Approximate values from a learned model for real and hypothetical materials (not calculations):

the CuAlTe$_2$(001) [I$\bar{4}$2d]/PbTi$_3$O$_7$(001) [P2$_1$/m] interface was studied in ML-r2SCAN+rVV10 with HSE06 band edges, where its hole barrier from the film into the substrate equals 1.04 eV.
Within ML-r2SCAN+rVV10, Fm-3m Ca(100) on P-3m1 BaMg2As2(10-11), fit 2 (remark: this method failed a lab check) is found to have a work of separation of 0.75 J/m².